Surrogate-model predictions

compound & symmetry & system & functional & remark & result \\
\hline
monoclinic HfO2 & P21/c & Mg on Hf's site next to Na on Hf's site & ML-HSE06 hybrid DFT & - & binding energy (positive if they attract) (Fermi level at mid-gap) -1.1 eV \\
Si & - & $\mathrm{Co_{i}}$–$\mathrm{Co_{i}}$ pair & ML-estimated HSE06 hybrid DFT & shallow levels aren't counted & transition level above valence band (+1/0) 0.77 eV \\
beta-Ga2O3 & C2/m & K on Ga's site next to Sc on Ga's site & ML-HSE06 hybrid DFT & - & binding energy (positive if they attract) (between neutral defects) 0.23 eV \\
alpha-quartz GeO$_{2}$ & - & $\mathrm{I_{O}}$–$\mathrm{Na_{Ge}}$ pair & ML-predicted HSE06 hybrid DFT & - & binding energy (positive if they attract) (I_O(+1) + Na_Ge(-3) → I_O–Na_Ge(-2)) 3.4 eV \\